# Neural-network predictions

Calculations on a-AlLaSiO$_{x}$ (Al:La:Si = 35:33:32) with ML-DFT (r2SCAN) (remark: a learned potential made the glass) yield an E$_{form}$ of -3.30 eV/atom.
With ML-r2SCAN+rVV10, we obtain for a-In–Sn–Ge–Si (29 at.% In, 10 at.% Sn, 38 at.% Ge and 23 at.% Si) (remark: a learned potential made the glass) an E$_{form}$ of 0.11 eV/atom.
With ML-r2SCAN+U, we obtain for Ni$_{4}$FeO$_{5}$ in I4/m, #87 a heat of formation of -1.25 eV/atom.
With ML-DFT (r2SCAN), we obtain for RhGa$_{2}$Ir in Cmcm, #63 a bulk modulus of 209 GPa.
Calculations on the (10$\bar{1}$2) surface of ScMnCu in P6$_{3}$/mmc, #194 with ML-DFT (r2SCAN) yield a work function of 3.61 eV.
With ML-r2SCAN+rVV10, we obtain for Au$_{3}$Sb$_{2}$F$_{18}$ in P2$_{1}$/c, #14 (remark: without LO-TO splitting) a highest optical phonon frequency at Γ of 724 cm^-1.
Calculations on O substituting for N (O$_\text{N}$) in aluminium nitride in P6$_{3}$mc, #186 (defect formation energy minimized over growth conditions) with ML-r2SCAN+rVV10 with HSE06 band edges (remark: further charges may be stable) yield a defect formation energy E^f for a mid-gap Fermi level of -0.29 eV.
With ML-DFT (r2SCAN), we obtain for a-Si-Sc-O-N (cation ratio Si:Sc = 69:31, N/(N+O) = 0.18) (remark: a learned potential made the glass) an E$_{form}$ of -2.75 eV/atom.
With ML-r2SCAN+rVV10, we obtain for the (0001) surface of bismuth sesquioxide in P$\bar{3}$, #147 an ionization potential of 5.14 eV.
With ML-r2SCAN+rVV10, we obtain for a neutral Sb vacancy in Ba3Sb2O in Pbam (Sb-rich) a defect formation enthalpy ΔH$_{f}$ of 1.84 eV.
With ML-r2SCAN with HSE06 band edges, we obtain for CoSn$_{2}$/Ga$_{2}$AsP(001) (remark: this method failed a lab check) an n-SBH of 1.17 eV.
Calculations on a-Si-Mg-Ta-O-N (cation ratio Si:Mg:Ta = 59:27:14, N/(N+O) = 0.28) with ML-DFT (r2SCAN) (remark: a learned potential made the glass) yield an E$_{form}$ of -2.34 eV/atom.
Calculations on In$_{3}$Co$_{7}$Sn$_{4}$O$_{21}$ in Amm2, #38 with ML-hybrid DFT (HSE06) yield a predicted E$_{gap}$ of 2.23 eV.
Calculations on the (211) surface of Ga$_{15}$PN$_{16}$ in Im$\bar{3}$m, #229 with ML-DFT (r2SCAN) yield an E$_{surf}$ of 0.66 J m⁻².
Calculations on Mg$_{4}$Ag$_{3}$In$_{2}$ in C2/m, #12 with ML-DFT (r2SCAN) yield a heat of formation of -0.13 eV/atom.
Calculations on a-TiSiYO$_{x}$ (Ti:Si:Y = 55:37:8) with ML-DFT (r2SCAN) (remark: a learned potential made the glass) yield an E$_{form}$ of -3.01 eV/atom.
Calculations on AgFeGe$_{2}$Se$_{6}$ in C2/c, #15 with ML-r2SCAN+U yield an electron effective mass m* of 3.7 mₑ.
With ML-DFT (r2SCAN), we obtain for amorphous S60Mg40 oxynitride with 40% N (remark: a learned potential made the glass) a predicted band gap E$_{g}$ including band-tail states of 3.11 eV.
With ML-r2SCAN, quasi-harmonic to first order, we obtain for LaCe3SiIr3 in P3 a r²SCAN orientation-averaged coefficient of linear thermal expansion at 300 K of 9.2 10⁻⁶/K.
With ML-hybrid DFT (HSE06), we obtain for the (40$\bar{1}$) surface of CoMnV$_{4}$O$_{12}$ in C2/m, #12 (from the bulk band edges) an ionization potential of 8.10 eV.
Calculations on the Cu$_{3}$Au(111)–scheelite-type PbWO$_{4}$(001) interface with ML-r2SCAN+rVV10 (remark: this method failed a lab check) yield an ideal work of separation of 0.60 J m⁻².
Calculations on an O vacancy defect (Vac$_\text{O}$) in NdSmRu$_{2}$O$_{7}$ in P$\bar{3}$m1, #164 with ML-DD-RSH-CAM (remark: further charges may be stable; 4f levels left out) yield a (0/−) level relative to the valence band maximum of 1.89 eV.
With ML-DFT (r2SCAN), we obtain for the (321) surface of Mn7Sn in Pm-3 a work function of 3.92 eV.
With ML-r2SCAN+rVV10, we obtain for a-TiWO$_{x}$ (Ti:W = 74:26) (remark: a learned potential made the glass) an E$_{form}$ of -2.94 eV/atom.
Calculations on the interface of K$_{x}$Na$_{1-x}$TaO$_{3}$ (x = 0.5) with NaTa$_{x}$Sb$_{1-x}$O$_{3}$ (x = 0.5) (substrate: KNbO$_{3}$(001)) with an ML model of a dielectric-dependent hybrid+SOC (remark: this method failed a lab check) yield a band offset CBM(NaTa$_{0.5}$Sb$_{0.5}$O$_{3}$) − CBM(K$_{0.5}$Na$_{0.5}$TaO$_{3}$) of 0.60 eV.
With ML-RPBE, we obtain for the (001) surface of yttrium monosilicide in Pnma, #62 a RPBE E$_{ad}$(CO) of -1.03 eV.
Calculations on Cs6SbSe6 in R-3 with ML-r2SCAN+rVV10 yield an electron effective mass m* of 5.4 mₑ.
With ML-r2SCAN+rVV10, we obtain for the Pt(111)–Ta-ended 211 MAX-type Ta$_{2}$AlC(0001) interface (remark: this method failed a lab check) an ideal work of separation of 6.17 J m⁻².
With ML-DFT (r2SCAN), we obtain for amorphous As oxynitride with 35% N (remark: a learned potential made the glass) an E$_{form}$ of -1.20 eV/atom.
With ML-DFT (r2SCAN), we obtain for SnMo$_{4}$Tc$_{2}$Se$_{8}$ in P$\bar{1}$, #2 a high-frequency dielectric constant of 18.0.
With ML-r2SCAN+rVV10, we obtain for Lu$_{3}$HfN$_{4}$ in Cmmm, #65 a predicted E$_{gap}$ of 0.00 eV.
With ML-r2SCAN+rVV10, we obtain for the Mg(0001)–Pd-ended delafossite-type PdCoO$_{2}$(0001) interface (remark: this method failed a lab check) an ideal work of separation of 4.75 J m⁻².